Surrogate-model predictions

Compound  Theory  Remark  Result
Fm-3m VN(100) on Im-3 IrP3(100)  surrogate r²SCAN+rVV10  this method failed a lab check: work of separation  interface separation energy 1.25 J/m^2
orthorhombic CaCl2(110) on cubic MgSe2(110)  surrogate r²SCAN+rVV10  -  interface separation energy 0.66 J/m^2
Pnma Pt2Ge3(201) on Fm-3m Pb(100)  surrogate r²SCAN+rVV10  -  interface separation energy 1.35 J/m^2
hexagonal Cr2AlC(0001) on fcc Pd(100)  surrogate r²SCAN+rVV10  -  interface separation energy 5.43 J/m^2
Pm-3m Fe4N(111) on Pnma YAlO3(110)  surrogate r²SCAN+rVV10  this method failed a lab check: work of separation  interface separation energy 1.83 J/m^2
Pm-3m SrMg(111) on Fm-3m PaN(111)  surrogate r²SCAN+rVV10  -  interface separation energy 1.92 J/m^2
orthorhombic RuB2(110) on fcc Au(110)  surrogate r²SCAN+rVV10  -  interface separation energy 2.68 J/m^2
Fm-3m HfC(100) on C2/m Nb2Se(100)  surrogate r²SCAN+rVV10  -  interface separation energy 2.15 J/m^2
rhombohedral BaTiF6(01-12) on cubic BeSe(100)  surrogate r²SCAN+rVV10  -  interface separation energy 0.8 J/m^2
C15 YNi2(111) on C15 PrMg2(100)  surrogate r²SCAN+rVV10  -  interface separation energy 2.5 J/m^2
LiGaO2(010)/W(110) interface  surrogate r²SCAN+rVV10  this method failed a lab check: a work of adhesion's change between two substrates  work of interfacial separation per unit area 2.25 J/m^2
I41/a SrMoO4(001) on I41/amd TiO2(112)  surrogate r²SCAN+rVV10  -  interface separation energy 1.3 J/m^2
antifluorite Ir2P(100) on tetragonal ZnCN2(110)  surrogate r²SCAN+rVV10  this method failed a lab check: work of separation  interface separation energy 1.28 J/m^2
Cmcm Zr3AlN(001) on P-31m SrSb2O6(10-11)  surrogate r²SCAN+rVV10  this method failed a lab check: work of separation  interface separation energy 3.34 J/m^2
bcc Ta(110) on rhombohedral KErS2(10-14)  surrogate r²SCAN+rVV10  this method failed a lab check: work of separation  interface separation energy 1.48 J/m^2
orthorhombic VB(010) on cubic LiBr(100)  surrogate r²SCAN+rVV10  this method failed a lab check: work of separation  interface separation energy 0.77 J/m^2